The following values are all machine-learning estimates of the named functional's results, rather than calculations or measurements. Some random noise has been added.

Question: For an extra Mo atom between lattice sites located at the Ge(001)/Pd (fcc) boundary (remark: an idealized interface), what is the interface segregation energy (lowest-energy interface site minus semiconductor bulk site) in ML-r2SCAN? Answer: -2.5 eV.
ML-r2SCAN | Zr2Si on Ge(111) with the S-on-Ge substitution at the interface (remark: an idealized interface) | segregation energy (energy change on moving the dopant from inside the semiconductor to its most stable interface site) | -3.8 eV
The bulk-to-interface transfer energy (dopant energy at the best interface site minus that in the semiconductor) obtained with ML-r2SCAN for an extra Ru atom between lattice sites at the interface that Si(001) forms with NiGe (remark: an idealized interface) is about -2.32 eV.
For a single Mn interstitial at the La/Ge(001) interface (remark: an idealized interface), the ML-r2SCAN solute segregation energy (energy with the dopant at its preferred interface site less that with it in the semiconductor) is -2.23 eV.
We consider the N-on-Si substitution sitting between the Zr2Si film and the SiGe(110) surface (remark: an idealized interface), for which the ML-r2SCAN interfacial segregation energy (energy at the preferred interface site, taking the semiconductor interior as zero) is -3.38 eV.
The ML-r2SCAN functional places the interface segregation energy (lowest-energy interface site minus semiconductor bulk site) for a substitutional As atom placed at the Zr6FeAl2-on-Si(001) interface (remark: an idealized interface) at -1.28 eV.
